Estimates from a network trained on simulations for materials that may not exist (not simulated directly).

We ran ML-HSE06 on Bi2MgMnO6 (space group R3) and found that its predicted VBM–CBM gap is 2.82 eV. We ran ML-HSE06+D3 on RbZnGaAs2 (space group Pnma) and found that its predicted VBM–CBM gap is 0.80 eV. We ran ML-HSE06 on Ni3ZrS3 (space group R-3) and found that its predicted VBM–CBM gap is 0.00 eV. We ran ML-HSE06 on Ca3AlSb3 (space group Cmce) and found that its predicted VBM–CBM gap is 0.90 eV. When Mn2CdCu9Br18 (space group P1) is calculated with ML-HSE06, the predicted VBM–CBM gap is 1.23 eV. We ran ML-HSE06 on Dy9Y3In4Se6S2 (space group R-3m) (remark: 4f levels left out) and found that its predicted VBM–CBM gap is 0.00 eV. We ran ML-HSE06 on YbSiAs2 (space group I-42d) and found that its predicted VBM–CBM gap is 0.89 eV. We ran ML-HSE06 on Sr2MgCdAs2Se (space group R3m) and found that its predicted VBM–CBM gap is 1.73 eV. We ran ML-HSE06 on CaRuV2O8 (space group C2/m) and found that its predicted VBM–CBM gap is 2.02 eV. When MgCoB14 (space group Imma) is calculated with ML-HSE06, the predicted VBM–CBM gap is 1.16 eV. When Zn2SnO4 (space group P4322) is calculated with ML-HSE06, the predicted VBM–CBM gap is 3.27 eV. When In2GeTe6 (space group C2/c) is calculated with ML-HSE06, the predicted VBM–CBM gap is 1.26 eV. When FP2 (space group P21/c) is calculated with ML-HSE06, the predicted VBM–CBM gap is 1.98 eV. We ran ML-GW (G₀W₀@HSE06) on CaNb2O6 (space group Pbcn) and found that its predicted VBM–CBM gap is 6.35 eV. When AgGa5Se8 (space group C2) is calculated with ML-HSE06, the predicted VBM–CBM gap is 1.36 eV. We ran ML-HSE06 on InGeAsO6 (space group P312) and found that its predicted VBM–CBM gap is 3.90 eV.